Machine-learning estimates for known or invented materials:

trigonal BTGS (Ba3Ga3TaSi2O14) (space group P321) by ML-DFT (r2SCAN) → largest shear d 10.1 pC/N
orthorhombic Pb3FeSbSe7 (space group Pca21) by ML-r2SCAN+U and HSE06 → largest shear d 26.8 pC/N
orthorhombic sodium orthotantalate (Na3TaO4) (space group Pmn21) by ML-DFT (r2SCAN) → largest shear d 53 pC/N
triclinic Mg2MnTe2Se4 (space group P1) by ML-r2SCAN+rVV10 and PBEsol+U → largest shear d 19.5 pC/N
Fr6TaVS8 (space group P-4m2) by ML-r2SCAN+rVV10 and r2SCAN → largest shear d 15.7 pC/N
orthorhombic Hg(OH)Br (space group P212121) by ML-DFT (r2SCAN) → largest shear d 6.0 pC/N
MgBe4SiS7 (space group R3) by ML-r2SCAN+rVV10 and r2SCAN → largest shear d 2.83 pC/N
Sr2HgGe14As2P20 (space group P1) by ML-DFT (r2SCAN) → largest shear d 18.7 pC/N
orthorhombic MgGeS2 (space group Pmc21) by ML-r2SCAN+rVV10 and r2SCAN → largest shear d 20.0 pC/N
orthorhombic ordered Zn0.5Hg0.5Se0.75S0.25 (space group C222) by ML-DFT (r2SCAN) → largest shear d 12.3 pC/N
monoclinic LiInSiTe4 (space group Cm) by ML-r2SCAN+rVV10 and r2SCAN → largest shear d 12.6 pC/N
tetragonal C2H2MgN4 (space group P43212) by ML-r2SCAN+rVV10 and r2SCAN → largest shear d 1.33 pC/N